Output of a DFT surrogate for known or invented materials

| Crystal | Space group | System | Theory | Electron affinity (EA) [eV] |
|---|---|---|---|---|
| Y2MnAl2Si3O12(OH) | P2_1/m | (001) surface plane, from the bulk band edges | ML-HSE06 | 2.8 |
| (001) C9H11Sr2NO13 surface | P-1 | from the bulk band edges | ML-r2SCAN+rVV10 | 2.8 |
| LaCrTeO6 | P-31c | (10-12) surface, from the bulk band edges | ML-r2SCAN+U | 3.2 |
| PuO2 | Fm-3m | (110) surface, from the bulk band edges | ML-r2SCAN | 3.1 |
| (100) Sr2YInSe5 surface | Cmc2_1 | from the bulk band edges | ML-r2SCAN+rVV10 | 3.6 |
| LaSc3S6 | P21/m | (10-1) surface, from the bulk band edges | ML-r2SCAN | 4.9 |
| (110) CaTiO3 surface | P4mm | from the bulk band edges | ML-r2SCAN | 4.1 |
| (012) BiGaO3 surface | Pcca | from the bulk band edges | ML-HSE06 | 3.7 |